(Ta2O5)0.423(SiO2)0.462(Sc2O3)0.115 glass / ML-r2SCAN (remark: a learned potential made the glass) / per-atom formation energy: -3.03 eV per atom
C15H13ClN4O [P-1] / ML-GW (G₀W₀@r2SCAN) / estimated energy gap: 4.86 eV
LaPtSb [F-43m] / ML-r2SCAN / effective mass of electrons: 0.112 m0
crystalline Mo3VC4/HfO2, with 2 O/nm² at the interface / ML-r2SCAN (remark: a learned potential made the glass; this method failed a lab check) / Φm,eff: 4.18 eV